A fitted model's guesses for materials that may not exist (not first-principles results).

Compound, Symmetry, Case, Functional, Remark, Result
Mg(0001)/V-terminated V3Si(111), -, -, ML-r2SCAN+rVV10, this method failed a lab check, work of separation W_sep 2.25 J/m²
monoclinic NiCa3Ge3, C2/m, -, ML-DFT (r2SCAN), -, shear elastic modulus 39.6 GPa
NaSeH, R3m, -, ML-HSE06+D3, -, estimated band gap Eg 3.52 eV
monoclinic Ir3Bi4AlMn2Ba6O24, P2/m, -, ML-DFT (r2SCAN), -, B0 135 GPa
melt-quenched amorphous P0.57Al0.43O0.249N1.214, -, -, ML-r2SCAN+rVV10, a learned potential made the glass, energy of formation from the elements -1.33 eV atom⁻¹
rhombohedral Al2Mg3S6(3-1-21) surface, R3, -, ML-r2SCAN+rVV10, -, E_surf 0.70 J/m²
melt-quenched amorphous 79.5HfO2–12Sc2O3–8.4La2O3 (mol%), -, -, ML-r2SCAN+rVV10, a learned potential made the glass, Young's modulus E 133 GPa
CoAl(110)/Ca-terminated CaTiO3(010), -, -, ML-r2SCAN+rVV10, this method failed a lab check, work of separation W_sep 1.08 J/m²
RuSbS, P21/c, -, ML-r2SCAN+rVV10, -, "Tr(κL)/3 of the isotopically pure material at 300 K (BTE, r2SCAN functional) 24.8 W/mK"
monoclinic Li2S5O16, C2/c, temp. 300 K, ML-r2SCAN+U, -, κ_lat without phonon-isotope scattering 0.93 W/mK
trigonal GaTiMgB3(20-21) surface, P-3m1, -, ML-DFT (r2SCAN), -, electron work function 4.02 eV
melt-quenched amorphous 65.8ZnO–28.2In2O3–6Ga2O3 (mol%), -, -, ML-r2SCAN+rVV10, a learned potential made the glass, density (d) 6.19 g/cm³
trigonal Ir4InZn7Al4Ca4, P3m1, -, ML-DFT (r2SCAN), -, plasma energy 4.16 eV
orthorhombic MgBa4Si2N6, Fddd, "K incorporated on the Ba sublattice, under the most favorable growth conditions for the defect", ML-r2SCAN with HSE06 band edges, further charges may be stable, midgap formation energy 0.90 eV
hexagonal TaB2(10-12)/orthorhombic SrV2O6(100), -, -, ML-r2SCAN+rVV10, this method failed a lab check, work of separation W_sep 1.88 J/m²
rhombohedral TaTlF6, R-3m, -, ML-DFT (r2SCAN), without LO-TO splitting, maximum zone-center phonon frequency (no LO-TO splitting) 687 cm-1
amorphous SiO2/HfO2 with an oxide layer of 50% P and 50% W, -, -, ML-DFT (r2SCAN), a learned potential made the glass; this method failed a lab check; the HfO2 is largely crystalline, ΔVT -0.353 V
melt-quenched amorphous 82.4ZrO2–17.6Bi2O3 (mol%), -, -, ML-DFT (r2SCAN), a learned potential made the glass, static dielectric constant 25.5
a-Al0.7Y0.3O1.5 on 1L-MoSe2, -, -, ML-r2SCAN with hybrid band edges, a learned potential made the glass; this method failed a lab check, conduction-edge offset (Al0.7Y0.3O1.5 relative to MoSe2) 2.24 eV
orthorhombic CsSbO3, Pmn2_1, -, ML-r2SCAN+rVV10, -, formation energy -1.71 eV atom⁻¹
orthorhombic W4Nb3TiC4(110) surface, Pbam, -, an ML model of the study of adsorption in HSE06 (starting from r2SCAN's structures), -, HSE06 adsorption energy of H -1.17 eV
rhombohedral Fe9Ti2Th(10-14) surface, R-3m, -, ML-DFT (r2SCAN), -, electron work function 3.71 eV
cubic Y2O3(110)/cubic ErAuSn(100) heterojunction, -, -, ML-r2SCAN+rVV10 with HSE06 band edges, 4f levels left out, band offset VBM(Y2O3) − VBM(ErAuSn) -4.21 eV
La3NI3, I-4, -, ML-DFT (r2SCAN), -, B0 35.9 GPa
Rh, Fm-3m, dilute Co solute, ML-DFT (r2SCAN), -, enthalpy of solution from the pure element 0.16 eV
hexagonal Cd2Au3Ca(11-20) surface, P6_3/mmc, -, ML-DFT (r2SCAN), -, electron work function 4.02 eV
Sc2In3Si4, I41/a, -, ML-DFT (r2SCAN), -, formation energy -0.26 eV atom⁻¹
half-Heusler BiCoZr, -, interstitial H, ML-DD-RSH-CAM, further charges may be stable, (+/0) charge transition level above the VBM 1.14 eV
hexagonal Ba3BO3P, P6_3/mmc, La incorporated on the Ba sublattice, ML-r2SCAN with HSE06 band edges, further charges may be stable, (+/0) charge transition level above the VBM 2.22 eV
Ge1−xSnx (x = 0.0625)/Si1−xGex (x = 0.03125) (substrate: Si(001)), -, -, ML-HSE06 + SOC, this method failed a lab check, band offset VBM(Ge0.9375Sn0.0625) − VBM(Si0.96875Ge0.03125) 1.17 eV
C10H18N4O4S3, P-1, -, ML-DFT (r2SCAN), -, effective mass (holes) 10.2 m_e
melt-quenched amorphous 32.6Ta2O5–58.2SiO2–9.2Sc2O3 (mol%), -, -, ML-hybrid DFT (HSE06), a learned potential made the glass, estimated band gap including tail states 5.01 eV